Predictions of a model fitted to DFT for real and hypothetical materials (not simulated directly).

an ML model of a dielectric-dependent hybrid+SOC run on lead zirconate/SrHf0.5Ti0.5O3 heterojunction on BaSn0.5Ge0.5O3(001) (remark: this method failed a lab check) finished: electron barrier from the first layer into the second = 0.29 eV
ML-r2SCAN+rVV10 run on RbCaAgF6 (space group P3m1) finished: predicted band gap = 1.38 eV
ML-r2SCAN with HSE06 band edges run on ruthenium dioxide in contact with silicon(001), with segregated Ba (remark: this method failed a lab check) finished: electron barrier = 0.42 eV
ML-vdW-DF3-opt2 run on BaZnSb2 (space group I4/mmm) finished: energy of formation = -0.67 eV per atom
ML-r2SCAN meta-GGA run on Cd3Ru on amorphous Al2O3 (remark: a learned potential made the glass) finished: unrelaxed work of separation = 0.56 J/m²
ML-r2SCAN meta-GGA run on ZrTiSb(001) (space group I4/mmm) finished: work function = 3.02 eV
ML-r2SCAN meta-GGA run on amorphous Co74B13Si13 (remark: a learned potential made the glass) finished: density = 7.95 g/cm³
ML-r2SCAN meta-GGA run on Y3LuAl12Si2Ir5 (space group P21/m) finished: plasma frequency = 3.11 eV
ML-r2SCAN with HSE06 band edges run on Y2Sc2C3 (space group I2_13), carbon-site indium (remark: further charges may be stable) finished: transition level above valence band (0/-1) = 0.37 eV
ML-r2SCAN meta-GGA run on amorphous As67Zn33 oxide (remark: a learned potential made the glass) finished: static dielectric constant = 9.7
ML-r2SCAN with HSE06 band edges run on orthorhombic scandium tungstate, scandium-site hafnium (remark: further charges may be stable) finished: transition level above valence band (+1/0) = 4.85 eV
ML-r2SCAN meta-GGA run on interface between largely disordered Pt3Sn and a-Al2O3, with 4.5 O/nm² at the interface (remark: a learned potential made the glass; this method failed a lab check) finished: effective work function = 5.93 eV
ML-r2SCAN meta-GGA run on TiNb2Al2Ni2Au (space group I4/mmm) finished: predicted band gap = 0.00 eV
an ML model of a dielectric-dependent hybrid+SOC run on NaTa0.25Nb0.75O3/K0.5Na0.5TaO3 heterojunction on SrTiO3(001) (remark: this method failed a lab check) finished: hole barrier from the first layer into the second = 0.08 eV
ML-r2SCAN+rVV10 run on Sc11AsP6Pb2S4 (space group P63/m) finished: bulk modulus = 85 GPa
ML-r2SCAN meta-GGA run on Sr2YZn6 (space group P6/mmm) finished: bulk modulus = 47.5 GPa